According to ML-r2SCAN+rVV10 and r2SCAN, Sc₂Al₄Te₉ in No. 187 has a Fröhlich α (electrons) of 0.73.

According to ML-DFT-r2SCAN, NaSr3Sb2H in Pnma has a Fröhlich α (electrons) of 1.61.